None of the values below was calculated or measured; each is a machine-learned estimate of what the named method would yield. Some random noise has been added.

With exchange and correlation described by ML-estimated r2SCAN, the relaxed separation energy per unit area for Au(111) bonded to BaO-ended BaZrO3(001) (cubic perovskite structure) with F at a coverage of 0.79 ML in between (remark: not checked against measurements) is about 0.4 J/m².
Note on a layer of Pb(001) on a substrate of Al-ended Ti2AlN(0001) (211 MAX structure) with a sheet density of 4.2e14 C atoms per cm² sandwiched between them (remark: not checked against measurements): interfacial work of separation (both surfaces relaxed, impurity retained by the one that binds it more strongly) with ML-estimated r2SCAN is 0.5 J/m2.
In the ML-estimated r2SCAN description of the Cu(111)/NiGe(210) (MnP structure) interface with 2.0e14 atoms/cm² of C (remark: not checked against measurements), the separation energy per unit area (after relaxation, impurity kept on the side that minimizes the energy) is 2.4 J/m².
ML-estimated r2SCAN+rVV10 | Pb(001) in contact with TaSi2(10-11) (C40 structure) across an interface containing an amount of S equivalent to 3/4 ML (remark: this method has passed no lab check, and failed one on pairs that react) | relaxed separation work (lower of the values for leaving the impurity on the film or on the substrate) | about 0.52 J/m²
